Surrogate-model predictions for materials that may not exist.

When Ge0.14Sb0.44Se0.42 glass is calculated with ML-r2SCAN+rVV10 (remark: a learned potential made the glass), the formation energy is -0.07 eV atom⁻¹.

When C7H8BiI3Te in P21/c is calculated with ML-r2SCAN+rVV10, the electron effective mass is 1.39 m_0.

We ran ML-r²SCAN on a neutral B vacancy defect (VB) in tungsten hemiboride in Pnma (B-rich) and found that its defect formation energy is 1.68 eV.

When ScCd3 in P63/mmc is calculated with ML-r²SCAN, the compression modulus is 69 GPa.

We ran ML-r²SCAN on La3PmZn3Pt26 in Imm2 and found that its ΔE_f is -0.67 eV atom⁻¹.

When Sr(111) on rock salt-type KCl(110) is calculated with ML-r2SCAN+rVV10 with HSE06 band edges, the E_c − E_F at the interface is 0.96 eV.

We ran ML-r²SCAN on EuV4GaFe2O16 in Cm and found that its estimated E_g is 0.51 eV.

When the (211) surface of Mg3ZnAsSe6 in Fdd2 is calculated with ML-RPBE, the E_ads(H) from RPBE is -0.07 eV.

We ran ML-r²SCAN on crystalline Mo on top of a-ZrO2 (remark: a learned potential made the glass) and found that its unrelaxed work of separation is 2.42 J/m².

When Y3La(OH)12 in Pm is calculated with ML-r2SCAN+rVV10, the compression modulus is 71 GPa.

We ran ML-r²SCAN on SnW(PO4)2 in P42/mmc and found that its hole eff. mass is 4.3 m_0.

We ran ML-r²SCAN on the (112) face of Nb5VSn2 in P-4m2 and found that its specific surface energy is 1.96 J/m².

When a film of Ta2Si on InAs(100) is calculated with ML-r2SCAN with HSE06 band edges (remark: this method failed a lab check), the E_c − E_F at the interface is -0.37 eV.

We ran ML-r2SCAN+rVV10 on KAgTe2 in P-3m1 and found that its ΔE_f is -0.49 eV atom⁻¹.

When a film of Y2C on InAs(110) is calculated with ML-r²SCAN, the interfacial energy is -1.87 J/m².

We ran ML-RPBE on the (101) face of HgAs2S4 in P21/c and found that its E_ads(H) from RPBE is 0.61 eV.

When Ti3TaS8 in R-3m is calculated with ML-r2SCAN+rVV10, the estimated E_g is 0.00 eV.

When lithium metaphosphate in Pnna is calculated with ML-HSE06, on the structure from r2SCAN, the optical dielectric constant ε_∞ calculated with HSE06 is 2.35.

We ran ML-HSE on yttrium oxyorthogermanate in Pnma and found that its static relative permittivity is 12.6.

We ran ML-r²SCAN on Au3Pt in Cmcm and found that its ħω_p is 6.56 eV.

We ran ML-DD-RSH-CAM on substitutional C on the As site (CAs) in ZnGaAsS in R3m (remark: further charges may be stable) and found that its ε(0/−) − E_v is 0.03 eV.

We ran ML-HSE on LaAlTeO6 in P312 and found that its high-frequency dielectric constant ε_∞ is 3.35.

When potassium trichloridocuprate(II) in P21/c is calculated with ML-HSE, the high-frequency dielectric constant ε_∞ is 3.05.

We ran ML-r2SCAN+rVV10 on Cs2Y2USe6 in C2/m (temperature: 300) and found that its average lattice thermal conductivity κ_L at room temperature without isotope scattering (Boltzmann transport equation, r2SCAN) is 1.57 W m⁻¹ K⁻¹.

When Cs3VCl6 in P21/c is calculated with ML-r2SCAN+U+rVV10, the hole eff. mass is 23.7 m_0.

When an isolated Ge impurity in indium metal in I4/mmm is calculated with ML-r²SCAN, the enthalpy of dissolution of the solute from its elemental form is 0.75 eV.

When FeAgBi2 in P-3m1 is calculated with ML-r²SCAN, the compression modulus is 66 GPa.

When ScGe2Sb3Pt2 in P2/c is calculated with ML-r²SCAN, the ħω_p is 3.13 eV.

When ScCo3PbC in P6/mmm is calculated with ML-r²SCAN, the ΔE_f is -0.05 eV atom⁻¹.

When Lu2ZrMn3Ru3O17 in P63mc is calculated with ML-PBEsol+U, the high-frequency dielectric constant ε_∞ is 9.5.

When Au3V on top of a-Al2O3 is calculated with ML-r²SCAN (remark: a learned potential made the glass), the unrelaxed work of separation is 0.85 J/m².

When K3InBi4Te12 in C2221 is calculated with ML-r2SCAN+rVV10, the static relative permittivity is 41.7.